Surrogate-model predictions

crystal & method & remark & ideal work of separation (W_sep) [J/m²] \\
\hline
distrontium silicide (100) [Pnma]/silica(001) [P41212] & ML-predicted r²SCAN+rVV10 & - & 3.1 \\
titanium carbide (100) [Fm-3m]/titanium hydride (101) [I4/mmm] & ML-predicted r²SCAN+rVV10 & - & 2.43 \\
calcium(110) [Fm-3m]/Bi2TeO5(100) [Aem2] & ML-predicted r²SCAN+rVV10 & this method failed a lab check: work of separation & 1.06 \\
Fm-3m LaH2(111) on Fm-3m Cu(100) & ML-predicted r²SCAN+rVV10 & - & 1.96 \\